Estimates from a network trained on simulations for known or invented materials (not simulated directly):

Compound & Space group & Theory & Static ε$_r$ \\
\hline
TlCdGaF6 & Imma & ML-r2SCAN & 13.0 \\
tetragonal HfBa$_2$S$_4$ & I4/mmm & ML-r2SCAN and r2SCAN+rVV10 & 29.5 \\